KAsOF4 (space group Amm2), (120) surface, from the bulk band edges by ML-HSE -> ionisation energy 9.42 eV
(101)-oriented orthorhombic CaLaCoN$_{2}$ surface (space group Pnma, #62), from the bulk band edges by ML-HSE -> ionisation energy 2.76 eV
(100)-oriented orthorhombic Mg$_{2}$PbTi$_{3}$O$_{9}$ surface (space group Cmm2, #35), from the bulk band edges by ML-r²SCAN -> ionisation energy 5.62 eV
(20$\bar{1}$)-oriented monoclinic Y$_{2}$MoO$_{6}$ surface (space group C2, #5), from the bulk band edges by ML-r²SCAN+U -> ionisation energy 7.04 eV
(100)-oriented triclinic NaTa$_{2}$F$_{12}$ surface (space group P$\bar{1}$, #2), from the bulk band edges by ML-r²SCAN+rVV10 -> ionisation energy 10.22 eV
(310)-oriented orthorhombic Na$_{2}$TlYF$_{8}$ surface (space group Pmmm, #47), from the bulk band edges by ML-HSE -> ionisation energy 9.97 eV
(110)-oriented cubic Sb$_{12}$SnO$_{20}$ surface (space group I23, #197), from the bulk band edges by ML-HSE -> ionisation energy 6.03 eV
Pb2As3O6Cl (space group P21/m), (102) surface, from the bulk band edges by ML-r²SCAN -> ionisation energy 6.12 eV
(13$\bar{1}$)-oriented monoclinic Sr$_{2}$OsO$_{4}$ surface (space group C2, #5), from the bulk band edges by ML-r²SCAN -> ionisation energy 3.30 eV
KLiGdTaO5 (space group P4/nmm), (101) surface, from the bulk band edges by ML-r²SCAN -> ionisation energy 4.58 eV
Sr3Ti2VO9 (space group C2/m), (112) surface, from the bulk band edges by ML-r²SCAN -> ionisation energy 5.34 eV
(010)-oriented orthorhombic PrCoO$_{3}$ surface (space group Pnma, #62), from the bulk band edges by ML-r²SCAN+U (remark: 4f levels left out) -> ionisation energy 6.26 eV
(100)-oriented orthorhombic HfCu$_{3}$O$_{5}$ surface (space group Cmcm, #63), from the bulk band edges by ML-HSE -> ionisation energy 6.52 eV
byströmite (MgSb$_{2}$O$_{6}$), (100) slab, from the bulk band edges by ML-HSE -> ionisation energy 9.57 eV
(110)-oriented monoclinic Co(IO$_{3}$)$_{4}$ surface (space group P2$_{1}$, #4), from the bulk band edges by ML-r²SCAN -> ionisation energy 7.30 eV
(001)-oriented monoclinic La$_{2}$AlCrS$_{6}$ surface (space group P2$_{1}$/c, #14), from the bulk band edges by ML-HSE -> ionisation energy 5.66 eV